Estimated by a model fitted to DFT

I on O's site next to W on Y's site in cubic Y2O3 [Ia-3] was studied in ML-estimated HSE06, where its E_bind (energy cost of separating the pair) for neutral pair from neutral constituents equals 1.53 eV.
The complex formed by a tin-on-hafnium substitution and an iron interstitial defect in monoclinic hafnium(IV) oxide was studied in estimated HSE06, where its E_bind (energy cost of separating the pair) for E_F at midgap equals 0.17 eV.
Within ML-estimated HSE06, Sc on Ga's site next to interstitial Li in beta-Ga2O3 [C2/m] is found to have an E_bind (energy cost of separating the pair) for E_F at midgap of 0.06 eV.
Sn on Si's site next to interstitial Be in diamond cubic Si [Fd-3m] was studied in estimated HSE06, where its E_bind (energy cost of separating the pair) for neutral pair from neutral constituents equals 0.24 eV.
The complex formed by a fluorine-on-arsenic substitution and a lutetium-on-gallium substitution in gallium monoarsenide was studied in ML-HSE06, where its E_bind (energy cost of separating the pair) for (F_As–Lu_Ga)• formed from F_As• + Lu_Ga× equals 0.96 eV.
Within surrogate HSE06, the complex formed by a nitrogen-on-oxygen substitution and a nitrogen interstitial defect in ordered Hf₀.₅Zr₀.₅O₂ [Pc] (long-range-ordered alloy) is found to have an E_bind (energy cost of separating the pair) for (N_O–Nᵢ)••••• formed from N_O••• + Nᵢ•• of 0.43 eV.
Within ML-estimated HSE06, the complex formed by a tin-on-aluminum substitution and a cobalt interstitial defect in α-aluminum(III) oxide [R3̄c] is found to have an E_bind (energy cost of separating the pair) for (Sn_Al–Coᵢ)••• formed from Sn_Al• + Coᵢ•• of -0.99 eV.
Sc on Si's site next to interstitial Be in 4H-SiC [P63mc] was studied in ML-HSE06, where its E_bind (energy cost of separating the pair) for (Sc_Si–Beᵢ)• formed from Sc_Si′ + Beᵢ•• equals 1.96 eV.
Within ML-predicted HSE06, the complex formed by a carbon-on-nitrogen substitution and a potassium interstitial defect in beta-trisilicon tetranitride is found to have an E_bind (energy cost of separating the pair) for (C_N–Kᵢ)× formed from C_N′ + Kᵢ• of 0.93 eV.
The complex formed by an arsenic substitutional and a chromium substitutional in cubic diamond (carbon) was studied in ML-HSE06, where its E_bind (energy cost of separating the pair) for (As_C–Cr_C)•• formed from As_C• + Cr_C• equals -1.59 eV.
Within ML-estimated HSE06, the complex formed by a silicon substitutional and a sodium interstitial defect in germanium is found to have an E_bind (energy cost of separating the pair) for (Si_Ge–Naᵢ)• formed from Si_Ge× + Naᵢ• of -0.01 eV.
The complex formed by a fluorine-on-oxygen substitution and an oxygen interstitial in α-quartz silicon(IV) oxide was studied in estimated HSE06, where its E_bind (energy cost of separating the pair) for (F_O–Oᵢ)′ formed from F_O• + Oᵢ′′ equals 5.5 eV.
The complex formed by an arsenic-on-nitrogen substitution and a hafnium-on-aluminum substitution in aluminium nitride was studied in estimated HSE06, where its E_bind (energy cost of separating the pair) for E_F at midgap equals 0.06 eV.
The complex formed by a boron-on-zinc substitution and an oxygen-on-sulfur substitution in zincblende zinc monosulfide [F4̄3m] was studied in ML-estimated HSE06, where its E_bind (energy cost of separating the pair) for (B_Zn–O_S)• formed from B_Zn• + O_S× equals 0.3 eV.
The complex formed by a tungsten-on-zinc substitution and a vacant zinc site in zinc telluride was studied in ML-estimated HSE06, where its E_bind (energy cost of separating the pair) for neutral pair from neutral constituents equals 1.93 eV.